Estimates, from a fitted model

For each compound: ML-estimated elastic constant C11 [GPa]; ML-estimated Debye temperature θ_D [K]; ML-estimated shear modulus μ [GPa]
Fe2.925Ca0.0778La0.0032Mg0.069Al1.9Si3O12 = 300 710 94
La1.9Sr0.1C2.949 = 150 340 40.9
CCoCu = 250 420 68
BaNb2Pb3O9 = 120 280 37.8